{"compound": "triclinic Pb7Ag(BO3)6", "space_group": "P-1", "method": "ML-r2SCAN", "electron band mass [m₀]": 7.2}
{"compound": "TaPt2/Si(100) interface, with segregated Te", "method": "ML-r2SCAN with HSE06 band edges", "remark": "this method failed a lab check", "Schottky barrier Φn [eV]": 0.45}
{"compound": "monoclinic VO(NO4)", "space_group": "Cc", "method": "ML-r2SCAN", "total (electronic + ionic) dielectric constant": 8.3}
{"compound": "orthorhombic La4NiAg3", "space_group": "Pmm2", "method": "ML-r2SCAN", "bulk modulus B [GPa]": 51.3}